A fitted model's guesses for known or invented materials (not calculations).

Formula, Functional, Remark, Young's modulus [GPa]
amorphous BaO-doped Al2O3 (5.8 mol% BaO), ML-r²SCAN+rVV10, a learned potential made the glass, 152
amorphous S66Te28Ge6, ML-r²SCAN+rVV10, a learned potential made the glass, 14
amorphous C55Si45 (mass density 1.911 g cm⁻³), ML-r²SCAN+rVV10, a learned potential made the glass, 126
amorphous Ga0.35Sn0.33In0.32O1.665, ML-r²SCAN+rVV10, a learned potential made the glass, 119
amorphous SnO2-ZnO-GeO2 (molar ratio 49:31:20), ML-r²SCAN+rVV10, a learned potential made the glass, 108
amorphous Si47Sc24Al18B11 oxide, ML-r²SCAN+rVV10, a learned potential made the glass, 79
amorphous Si0.85Ca0.15O0.92N0.62, ML-r²SCAN+rVV10, a learned potential made the glass, 122
amorphous Nb2O5-SiO2-TiO2-Al2O3 (molar ratio 31.3:44.9:19:4.8), ML-r²SCAN+rVV10, a learned potential made the glass, 68
amorphous Se50Ta28As22, ML-r²SCAN+rVV10, a learned potential made the glass, 42
amorphous In2O3-ZnO-SnO2-Al2O3 (molar ratio 23.7:38.2:30.3:7.9), ML-r²SCAN+rVV10, a learned potential made the glass, 112
amorphous Hf0.46Si0.23Al0.18Ta0.13O0.39N1.06, ML-r²SCAN+rVV10, a learned potential made the glass, 176
amorphous Ta2O5-PbO-Y2O3 (molar ratio 38.3:58.2:3.5), ML-r²SCAN+rVV10, a learned potential made the glass, 53
"amorphous TiO2-SiO2 (40 mol% SiO2, balance TiO2)", ML-r²SCAN+rVV10, a learned potential made the glass, 82
amorphous TiO2-Nb2O5-SiO2 (molar ratio 57.3:22:20.7), ML-r²SCAN+rVV10, a learned potential made the glass, 86
amorphous Fe70B22C8, ML-r2SCAN, a learned potential made the glass; the modulus is about 15% above a fully relaxed glass's, 196
amorphous ZnO-SnO2-Ga2O3 (molar ratio 70.5:25.9:3.6), ML-r²SCAN+rVV10, a learned potential made the glass, 107
amorphous Zn50S38Ge12 oxide, ML-r²SCAN+rVV10, a learned potential made the glass, 58
amorphous B0.67H0.33 (mass density 1.626 g cm⁻³), ML-r²SCAN+rVV10, a learned potential made the glass, 112
amorphous Si52Nb34P14 oxide, ML-r²SCAN+rVV10, a learned potential made the glass, 58
amorphous Si0.54Ti0.38La0.08O0.73N0.82, ML-r²SCAN+rVV10, a learned potential made the glass, 143
amorphous S47Ag28Si25, ML-r²SCAN+rVV10, a learned potential made the glass, 39
Nb60Ti40 glass, ML-r²SCAN+rVV10, a learned potential made the glass, 90
amorphous Zr38Hf37Al25 oxide, ML-r²SCAN+rVV10, a learned potential made the glass, 146
amorphous Nb44Zr30La15Sc11 oxide, ML-r²SCAN+rVV10, a learned potential made the glass, 99